Output of a DFT surrogate for known or invented materials (not simulated directly).

We ran ML-DFT-r2SCAN on Bi dissolved in Ni at 650 K and found that its Gibbs energy of GB segregation is -1.1 eV.

When Rh dissolved in Pt at 900 K is calculated with ML-DFT-r2SCAN, the Gibbs energy of GB segregation is 0.1 eV.

We ran ML-DFT-r2SCAN on H in Ag at 900 K and found that its Gibbs energy of GB segregation is 0.0 eV.

We ran ML-DFT-r2SCAN on K dissolved in Rh at 600 K and found that its Gibbs energy of GB segregation is -1.7 eV.

We ran ML-DFT-r2SCAN on I dissolved in Au at 400 K and found that its Gibbs energy of GB segregation is -0.8 eV.

When Hf dissolved in Pd at 600 K is calculated with ML-DFT-r2SCAN, the Gibbs energy of GB segregation is 0.0 eV.

When Pd dissolved in Mo at 850 K is calculated with ML-DFT-r2SCAN, the Gibbs energy of GB segregation is -1.1 eV.

When Cr dissolved in Cu at 450 K is calculated with ML-DFT-r2SCAN, the Gibbs energy of GB segregation is -0.3 eV.

We ran ML-DFT-r2SCAN on Se dissolved in Al at 750 K and found that its Gibbs energy of GB segregation is -0.9 eV.

When Se dissolved in Ag at 500 K is calculated with ML-DFT-r2SCAN, the Gibbs energy of GB segregation is -0.3 eV.

When Hf in Ru at 850 K is calculated with ML-DFT-r2SCAN, the Gibbs energy of GB segregation is -0.5 eV.

When yttrium in hexagonal close-packed cobalt at 600 K is calculated with ML-DFT-r2SCAN, the Gibbs energy of GB segregation is -1.4 eV.